Machine-learning estimates, not calculations

| compound | functional | remark | work of separation [J m⁻²] |
|---|---|---|---|
| Pm-3m Ni3Ge(110) on P63/mmc WSe2(0001) | surrogate r²SCAN+rVV10 | this method failed a lab check: work of separation | 1.43 |
| hexagonal BeO(10-10) covered by tetragonal Nb3B2(111) | surrogate r²SCAN+rVV10 | this method failed a lab check: work of separation | 2.16 |